Formula & Space group & System & Method & Remark & Result \\
\hline
GdAlSiO & P3m1 & - & ML-r²SCAN & - & G-modulus 57 GPa \\
tetragonal KN3 (100)/hexagonal CuScO2 (10-10) heterojunction & - & - & ML-r2SCAN+rVV10 with HSE06 band edges & - & ΔE_v (KN3 relative to CuScO2) -1.47 eV \\
Ca2SbAsO7 & P4/n & neutral O vacancy defect, O-rich & ML-r²SCAN & - & formation enthalpy 2.57 eV \\
ZnAl3As3Se & R3m & - & ML-r2SCAN+rVV10 & - & G-modulus 40.5 GPa \\
amorphous Nb41Al33Ti26 oxide & - & - & ML-r2SCAN with HSE06's shift & a learned potential made the glass; this method failed a lab check & predicted Tauc gap energy E_T 4.21 eV \\
Hf2CoAs(001) slab & P2_1/m & - & ML-r²SCAN & - & electron work function 3.14 eV \\
FeHSe2 & R-3 & - & ML-r²SCAN & - & predicted E_g 0.56 eV \\
MgSc3Si2Pd2 & I4mm & - & ML-HSE & - & predicted E_g 0.00 eV \\
RbMgH2F(111) slab & P4/mmm & from the bulk band edges & ML-HSE & - & ionisation energy 4.61 eV \\
C10H12BrNO3S(20-3) slab & P2_1 & - & ML-r²SCAN & - & specific surface energy 0.07 J/m² \\
RbCuO2 & Cmcm & - & ML-r²SCAN & - & static dielectric constant κ 6.27 \\
Fe2GeIrO6(001) slab & Cmcm & - & ML-r²SCAN & - & ionisation energy 5.02 eV \\